Rough figures, taken from calculations and perturbed at random

Compound  Space group  Case  Method  Remark  Result
monoclinic ZrO2  P21/c  1NN complex of substitutional C on the O site with one C atom in place of a host O atom  approximate HSE06  a level of C_O–C_O may be missing  complex binding energy for total charge 0 4.64 eV
Hf0.5Zr0.5O2 in hafnia's polar orthorhombic form, with Hf and Zr in alternate (001) planes  -  one Sr atom in place of a host Hf atom in the first coordination shell of the Sr-on-Hf substitution  approximate HSE06  the host may rearrange around Sr_Hf–Sr_Hf(0)  charge-neutral pair binding energy 0.56 eV
wurtzite ZnO  P63mc  Cu on Zn's site next to N on O's site  approximate HSE06  -  binding energy of the neutral pair 0.38 eV
3C-SiC  F-43m  single P atom replacing Si and the C vacancy on neighbouring sites  approximate HSE06  -  binding energy (positive if they attract) (P_Si(+1) + v_C(+1) → P_Si–v_C(+2)) 0.31 eV
tetragonal SrTiO3  -  single Ti vacancy directly beside an extra H atom between lattice sites  approximate HSE06  sensitive to the host's soft mode; the perfect host can distort, which the reference lacks; the host may rearrange around v_Ti–H_i(0); the host may rearrange around v_Ti(0); v_Ti can rearrange into a lower defect  E_B (neutral) 3.81 eV
α-quartz SiO2  -  complex of arsenic at a silicon site and a fluorine atom at an interstitial site  approximate HSE06  F_i can rearrange into a lower defect  binding energy (positive if they attract) (between neutral defects) 4.71 eV
polar orthorhombic HfO2  -  aluminum on the hafnium site paired with aluminum at a hafnium site  approximate HSE06  the host may rearrange around Al_Hf–Al_Hf(0)  E_B (neutral) 1.44 eV
diamond cubic Si  Fd-3m  complex of the silicon vacancy and a Li_i interstitial  approximate HSE06  the atom fills the vacancy  binding energy (positive if they attract) (v_Si(-1) + Li_i(+1) → v_Si–Li_i(0)) 1.1 eV
zinc-blende AlAs  -  silicon atom occupying an aluminum site paired with the arsenic vacancy  approximate HSE06  Si_Al–v_As can rearrange into a lower defect  stabilization energy of the pair in Si_Al(+1) + v_As(+1) → Si_Al–v_As(+2) -0.18 eV
h-BN  P63/mmc  complex of C substituting for B and N in place of one B atom  approximate HSE06  -  charge-conserving binding energy for C_B(+1) + N_B(0) → C_B–N_B(+1) -0.9 eV
hafnon (HfSiO4)  -  Al_Si-F_O pair  approximate HSE06  Al_Si–F_O(-2) has rearranged away from the named sites; the host may rearrange around Al_Si–F_O(-2); the host may rearrange around F_O(-1)  complex binding energy for total charge -2 -0.11 eV
α-Al2O3  R-3c  C in place of one O atom next to F replacing an O atom  approximate HSE06  -  binding energy for C_O(-2) + F_O(-1) → C_O–F_O(-3) 1.13 eV
cubic BAs  F-43m  complex of Si in place of one B atom and a vacant B site  approximate HSE06  -  binding energy (positive if they attract) (between neutral defects) 1.7 eV
beta-Si3N4  P63/m  C atom occupying a N site beside Al substituting for Si  approximate HSE06  -  binding energy (positive if they attract) (Al_Si(-1) + C_N(+1) → Al_Si–C_N(0)) 0.38 eV
bixbyite Y2O3  -  1NN complex of a vacancy on the Y sublattice with one Al atom in place of a host Y atom  approximate HSE06  the host may rearrange around Al_Y–v_Y(-1)  pair binding energy at total charge -1 1.11 eV
c-In2O3  -  substitutional Hf on the In site next to Zr occupying one In site  approximate HSE06  -  binding energy with pair and constituents neutral -0.53 eV
MgO  Fm-3m  B on Mg's site next to a vacancy of Mg  approximate HSE06  -  binding energy of the -1 complex 2.06 eV
wurtzite GaN  P63mc  C on Ga's site next to P on N's site  approximate HSE06  C_Ga–P_N(+1) can rearrange into a lower defect; C_Ga–P_N can rearrange into a lower defect  binding energy (positive if they attract) (C_Ga(+1) + P_N(0) → C_Ga–P_N(+1)) 1.43 eV
w-AlN  -  B_Al-V_Al complex  approximate HSE06  B_Al–v_Al can rearrange into a lower defect; v_Al can rearrange into a lower defect  binding energy in the neutral charge state 0.61 eV
diamond  -  S on the C sublattice as a nearest neighbour of S substituting for C  approximate HSE06  -  binding energy (positive if they attract) (S_C(0) + S_C(+1) → S_C–S_C(+1)) 1.23 eV
InGaZnO4  P2/m  nearest-neighbour configuration of an extra H atom between lattice sites and a single Al atom replacing Zn, an ordered alloy  approximate HSE06  -  binding energy (positive if they attract) (Al_Zn(+1) + H_i(+1) → Al_Zn–H_i(+2)) -0.7 eV
cubic Sc2O3  Ia-3  Zr_Sc-V_Sc complex  approximate HSE06  the host may rearrange around Zr_Sc–v_Sc(+2); the host may rearrange around v_Sc(+2); a lower state of v_Sc(+2) may be missing  pair binding energy for a Fermi level at the host's own trapped hole's level -0.64 eV